SrB₂Se₄(011) surface [Cccm] by an ML model of the study of adsorption in HSE06+D4 (starting from r2SCAN+rVV10's structures) → adsorption energy ΔE_S calculated with HSE06+D4 0.21 eV
Zn₃Pu₃C(111) surface [Fd-3m] by ML-DFT (r2SCAN) → ΔE_S* (r2SCAN) -3.19 eV
Cr₅AsSe₄(010) surface [Immm] by ML-RPBE → E_ads(O) from RPBE 0.35 eV
Zr₂Co₂SiSnPd₂(010) surface [Pmmn] by an ML model of the study of adsorption in HSE06 (starting from r2SCAN's structures) → H adsorption energy (HSE06) -0.69 eV
TlIn₂LaN₄(110) surface [Pmn2₁] by an ML model of the study of adsorption in HSE06 (starting from r2SCAN's structures) → adsorption energy E_ads of OH calculated with the HSE06 hybrid functional 0.39 eV
Al₂Pd₇Ca₃(12-38) surface [R-3m] by ML-RPBE → E_ads(N) from RPBE 0.32 eV
MnMg [P4/nmm], (001) surface by an ML model of the study of adsorption in HSE06 (starting from r2SCAN's structures) → adsorption energy E_ads of CO calculated with the HSE06 hybrid functional -0.67 eV
Ti2CN4 [P1], (-111) surface by ML-RPBE → E_ads(C) from RPBE 3.67 eV
RbW8Se14O2 [P2/m], (001) surface by ML-DFT (r2SCAN) → ΔE_H* (r2SCAN) -0.03 eV
YCo3GeB [P6/mmm], (0001) surface by an ML model of the study of adsorption in HSE06 (starting from r2SCAN's structures) → adsorption energy E_ads of CO calculated with the HSE06 hybrid functional -2.32 eV
Ta₃Te(110) surface [Pm-3n] by an ML model of the study of adsorption in HSE06+D4 (starting from r2SCAN's structures) → adsorption energy ΔE_N calculated with HSE06+D4 -2.68 eV
MnO [Fm-3m], (100) surface by ML-RPBE → E_ads(C) from RPBE 4.27 eV